Neural-network predictions:

formula; symmetry; functional; volumetric mass density [g/cm³]
NbRu2Co4Sb4; P4/mmm, tetragonal; ML-r2SCAN meta-GGA; 9.3
KCu3Ni3Ga(V2O7)4; P1, triclinic; ML-r2SCAN+U; 4.03
Sr2Zr3O8; P2_1/c, monoclinic; ML-r2SCAN meta-GGA; 4.86
Rb3Y3Si2P6S22; P-1; ML-r2SCAN meta-GGA; 2.67
KMgSb; P-6m2; ML-r2SCAN meta-GGA; 2.96
NaYTiO4; Pmc2_1, orthorhombic; ML-r2SCAN+rVV10; 4.48
LiCaSc3Hg2I10; P1, triclinic; ML-r2SCAN+rVV10; 4.77
Pb2VO2(SeO3)2I; P2_1, monoclinic; ML-r2SCAN+rVV10; 6.24